Surrogate-model predictions

Formula; Functional; Remark; Work of separation [J/m2]
La(001) on TiSi2(111) (C54 structure); ML-predicted r2SCAN+rVV10; this method has passed no lab check, and failed one on pairs that react; 2.65
CoAl(110)/Ta-ended ε-TaN-type TaN(0001) stack; ML-predicted r2SCAN+rVV10; this method has passed no lab check, and failed one on pairs that react; 5.27
film of Ca₂SiO₄(010) on Fe₂O₃(011̄2); ML-predicted r2SCAN+rVV10; -; 1.38
film of Ti₃Al(0001) on LiNbO₂(0001); ML-predicted r2SCAN+rVV10; this method failed a lab check: work of separation; 1.02
film of SrMoO₄(001) on NaInS₂(101̄4); ML-predicted r2SCAN+rVV10; -; 0.68
film of ScGe(010) on Li₂AgSb(110); ML-predicted r2SCAN+rVV10; this method failed a lab check: work of separation; 1.17
Os(0001)/Nb₂C(011̄2) stack; ML-predicted r2SCAN+rVV10; this method has passed no lab check, and failed one on pairs that react; 4.27
film of Pt₃Si(111̄) on cubic ZrO₂(111); ML-predicted r2SCAN+rVV10; this method failed a lab check: work of separation; 1.09
Pm-3m RuAl(110) on P63/mmc Ta2AlC(0001); ML-predicted r2SCAN+rVV10; -; 5.57
film of Hf₃Te₂(001) on Zr₅Te₄(110); ML-predicted r2SCAN+rVV10; -; 0.58
film of FePd(001) on Ir₂P(100); ML-predicted r2SCAN+rVV10; -; 7.1
P63mc MoN(11-20) on Fm-3m K2SiF6(111); ML-predicted r2SCAN+rVV10; this method failed a lab check: work of separation; 0.64
film of Pt₂Si(100) on Cr₅B₃(112); ML-predicted r2SCAN+rVV10; -; 4.33
Fm-3m ScSb(100) on P63/mmc Sr(10-11); ML-predicted r2SCAN+rVV10; -; 1.19
film of hexagonal La(0001) on SrTl(111); ML-predicted r2SCAN+rVV10; -; 1.59
film of Sb(011̄5) on KNdS₂(0001); ML-predicted r2SCAN+rVV10; this method failed a lab check: work of separation; 0.32
film of TmTl(111) on CaAg(111); ML-predicted r2SCAN+rVV10; -; 1.63
Pb(001)/NbSi₂(112̄1) stack; ML-predicted r2SCAN+rVV10; this method has passed no lab check, and failed one on pairs that react; 1.44
Cmc21 Ag5SbS4(110) on P-3m1 SrMg2As2(0001); ML-predicted r2SCAN+rVV10; -; 0.66
film of Ti₆Ge₅(010) on Ba₄Sb₂O(001); ML-predicted r2SCAN+rVV10; this method failed a lab check: work of separation; 0.91
film of K₂O(111) on KTbS₂(0001); ML-predicted r2SCAN+rVV10; -; 0.7
film of Ba₂TiO₄(001) on LiO(101̄0); ML-predicted r2SCAN+rVV10; -; 1.02
film of PrCd(111) on cubic ZnS(110); ML-predicted r2SCAN+rVV10; this method failed a lab check: work of separation; 1.54
P63/mmc Ti2InN(0001) on R-3m CsICl2(10-11); ML-predicted r2SCAN+rVV10; this method failed a lab check: work of separation; 2.59
film of NbRu(110) on NdS(100); ML-predicted r2SCAN+rVV10; -; 2.13
P63/mmc Tm(0001) on P6/mmm LaZn5(10-10); ML-predicted r2SCAN+rVV10; -; 2.78
film of SrMg(110) on YPd₃(111); ML-predicted r2SCAN+rVV10; -; 2.19
Ca(111) on La-ended La2SiO5(010) (X1 oxyorthosilicate structure); ML-predicted r2SCAN+rVV10; this method failed a lab check: a work of adhesion's change between two substrates; 0.91
film of ScPt(110) on ZrMo₂(110); ML-predicted r2SCAN+rVV10; -; 3.38
Pnna GeAsSe(001) on P-1 Mg2V2O7(010); ML-predicted r2SCAN+rVV10; -; 0.25
film of VN(100) on SnTe(110); ML-predicted r2SCAN+rVV10; this method failed a lab check: work of separation; 0.68
film of MgAu(110) on LaTaO₄(100); ML-predicted r2SCAN+rVV10; this method failed a lab check: work of separation; 1.09